Estimates for ideal, clean interfaces

| formula | functional | remark | ideal work of separation [J/m2] |
|---|---|---|---|
| TiAl3(101)/Zr3O(0001) | surrogate r2SCAN+rVV10 | - | 3.41 |
| BaMoO3(110)/Nb2O5(001) | surrogate r2SCAN+rVV10 | this method failed a lab check: work of separation | 1.6 |
| TaRu(101)/GaS(0001) | surrogate r2SCAN+rVV10 | this method failed a lab check: work of separation | 0.94 |
| Re(0001)/OsO2(110) stack | surrogate r2SCAN+rVV10 | this method has passed no lab check, and failed one on pairs that react | 2.9 |
| Pt2Te3(0001)/tetragonal MoO2(001) | surrogate r2SCAN+rVV10 | - | 0.91 |
| B6As(10-11)/Te(10-10) | surrogate r2SCAN+rVV10 | - | 1.71 |
| Ta2B(101)/MoSi2(110) | surrogate r2SCAN+rVV10 | - | 4.28 |
| Al(001)/WB(110) stack | surrogate r2SCAN+rVV10 | this method has passed no lab check, and failed one on pairs that react | 2.87 |
| FePt(101)/GaF3(10-14) | surrogate r2SCAN+rVV10 | this method failed a lab check: work of separation | 1.04 |
| Pm-3m Cu3Au(110) on Fm-3m YB12(110) | surrogate r2SCAN+rVV10 | - | 3.17 |
| Pt5Se4(001)/HfRu(100) | surrogate r2SCAN+rVV10 | - | 3.48 |
| NiS(11-20)/NbIr(101) | surrogate r2SCAN+rVV10 | - | 3.05 |
| SrS(100)/LaSeF(10-12) | surrogate r2SCAN+rVV10 | - | 0.95 |
| Pd(111) on SiO2(100) (rutile structure) | surrogate r2SCAN+rVV10 | this method failed a lab check: a work of adhesion's change between two substrates | 0.5 |
| Cr3C(010)/SrAgP(0001) | surrogate r2SCAN+rVV10 | this method failed a lab check: work of separation | 3.09 |
| CuAl(11-2)/Ni(100) | surrogate r2SCAN+rVV10 | - | 4.09 |
| I4mm Pb2ZrTiO6(110) [perovskite (100)] on Fm-3m Rb2Se(110) | surrogate r2SCAN+rVV10 | - | 0.85 |
| NbAs2(20-1)/NiSi(001) | surrogate r2SCAN+rVV10 | - | 2.25 |
| Amm2 BaTiO3(100) on P63/mmc CuScO2(11-22) | surrogate r2SCAN+rVV10 | - | 2.31 |
| Nb3Si2(110)/Tl2PtCl6(110) | surrogate r2SCAN+rVV10 | this method failed a lab check: work of separation | 2.28 |
| P63/mmc Li3As(10-10) on I-4 ZnGa2S4(100) | surrogate r2SCAN+rVV10 | - | 0.4 |
| P4/nmm InBi(102) on Im-3m W(110) | surrogate r2SCAN+rVV10 | - | 2.48 |
| ThN(100)/hexagonal NbN(10-10) | surrogate r2SCAN+rVV10 | - | 2.74 |
| YB2(10-11)/Ir(111) | surrogate r2SCAN+rVV10 | - | 4.12 |
| Ir(001)/BaF2(110) stack | surrogate r2SCAN+rVV10 | this method failed a lab check: a work of adhesion's change between two substrates | 0.56 |
| CdZnTe2(001) [zincblende (100)]/Li3Sb(110) | surrogate r2SCAN+rVV10 | - | 0.81 |
| CoGa(110)/MoO3(100) | surrogate r2SCAN+rVV10 | this method failed a lab check: work of separation | 1.02 |
| P63/mmc Ru(0001) on Pm-3m LaPb3(100) | surrogate r2SCAN+rVV10 | - | 2.85 |
| Mo5Ge3(100)/Co2B(101) | surrogate r2SCAN+rVV10 | - | 3.02 |
| TiC(100)/Bi2GeO5(100) | surrogate r2SCAN+rVV10 | this method failed a lab check: work of separation | 1.27 |
| P42/mnm MgSb2O6(001) on Imm2 SrSi6N8(100) | surrogate r2SCAN+rVV10 | - | 3.91 |
| ZrB2(11-20)/Sr2PdO3(001) | surrogate r2SCAN+rVV10 | this method failed a lab check: work of separation | 1.97 |